Estimates from a network trained on simulations for possibly hypothetical materials

ML-r2SCAN+rVV10 and HSE06 run on MnCa₄Te₄Se [R3] finished: electronic part of the relative permittivity (ε_el) = 5.6
ML-r²SCAN run on CdHgBe₂Se₄ [I4̄2m] finished: r2SCAN high-frequency relative permittivity = 7.0
ML-HSE06 run on BiCsB₂TeSe₆ [P2₁/c] finished: electronic part of the relative permittivity (ε_el) = 6.4
ML-HSE06 run on BiAg₈Ga₃I₁₅F₅ [P312] finished: electronic part of the relative permittivity (ε_el) = 4.2
ML-r²SCAN run on Y₂SrS₄ [C2/m] finished: r2SCAN high-frequency relative permittivity = 5.0
ML-HSE06 run on SnCuLa₃Se₇ [P6₃] finished: electronic part of the relative permittivity (ε_el) = 7.5
ML-r²SCAN run on TaO₂I [Cmcm] finished: electronic part of the relative permittivity (ε_el) = 6.0
ML-r²SCAN run on MgCs₆Cl₈ [Cmce] finished: r2SCAN high-frequency relative permittivity = 2.4
ML-r2SCANh run on Ca₄AsBr₅ [C2/m] finished: electronic part of the relative permittivity (ε_el) = 3.6
ML-HSE06, on the structure from r2SCAN run on Bi₂CaO₄ [Fd3̄m] finished: ε_∞ (HSE06) = 4.5
ML-HSE06 run on Y₃Na₂RbSe₆ [P2₁] finished: electronic part of the relative permittivity (ε_el) = 5.1
ML-r2SCAN and r2SCAN+rVV10 run on Se₄Cl₂O₁₅ [P1] finished: electronic part of the relative permittivity (ε_el) = 3.0
ML-HSE06, on the structure from r2SCAN+rVV10 run on Au₂BiScSr₂S₆ [P2/m] finished: ε_∞ (HSE06) = 6.8
ML-HSE06 run on Cs₂PbC₂O₆ [R3̄m] finished: electronic part of the relative permittivity (ε_el) = 2.9
ML-HSE06 run on SnRa₄GeS₈ [Pnma] finished: electronic part of the relative permittivity (ε_el) = 4.7
ML-r²SCAN run on C₄H₄O₄ [Pc] finished: electronic part of the relative permittivity (ε_el) = 2.7
ML-r²SCAN run on Sr4Nd4Ga3AlO16 [P1] finished: r2SCAN high-frequency relative permittivity = 4.1
ML-r²SCAN run on K6Ga2Te3As2Se6 [P213] finished: r2SCAN high-frequency relative permittivity = 4.9
ML-r2SCAN+U and HSE06 run on VRuO₃ [C2] finished: electronic part of the relative permittivity (ε_el) = 11
ML-HSE06 run on InAl₃ScMg₂S₉ [P1] finished: electronic part of the relative permittivity (ε_el) = 5.1
ML-r2SCAN+U and HSE06 run on VAlLuO₄ [Imma] finished: electronic part of the relative permittivity (ε_el) = 3.9
ML-r²SCAN run on CdHgZn2Se4 [I-42m] finished: r2SCAN high-frequency relative permittivity = 7.6
ML-HSE06 run on TiFe6Co2O12 [P63/m] finished: electronic part of the relative permittivity (ε_el) = 6.0
ML-r²SCAN run on Cd2GaSi3AuS10 [P-1] finished: r2SCAN high-frequency relative permittivity = 5.0
ML-r²SCAN run on Lu₂Ti₂O₇ (lutetium titanate) [Fd3̄m] finished: r2SCAN high-frequency relative permittivity = 5.5
ML-HSE06, on the structure from r2SCAN+U run on Ir₂Ni₂₉O₃₂ [R3̄m] finished: electronic part of the relative permittivity (ε_el) = 5.2
ML-HSE06 run on ZnAg₂GeSe₄ [Pmn2₁] finished: electronic part of the relative permittivity (ε_el) = 7.1
ML-HSE06 run on NaLi₂BTa₂O₈ [P1̄] finished: electronic part of the relative permittivity (ε_el) = 3.5
ML-HSE06 run on BiTeHSeS₆ [Pc] finished: electronic part of the relative permittivity (ε_el) = 7.5
ML-HSE06 run on K2Na4Lu4O9 [C2/m] finished: electronic part of the relative permittivity (ε_el) = 3.1
ML-r²SCAN run on TlNd₃PO₅F₅ [P1̄] finished: r2SCAN high-frequency relative permittivity = 3.2
ML-r²SCAN run on CoIn₂Cu₃O₆ [C2/m] finished: r2SCAN high-frequency relative permittivity = 6.3